Machine-learning estimates, not calculations

- monoclinic HfO2 (P21/c), P on O's site next to Sr on Hf's site: estimated HSE06 hybrid DFT binding energy E_b (energy released on pairing) for E_F at the CBM -0.4 eV